Formula, Method, Remark, Result
Os3Ru/a-HfO2 gate stack, ML-DFT-r2SCAN, a learned potential made the glass; this method failed a lab check, effective work function of the metal on the dielectric 4.38 eV
SnZr on amorphous Al2O3, ML-DFT-r2SCAN, a learned potential made the glass, unrelaxed work of adhesion 1.02 J/m2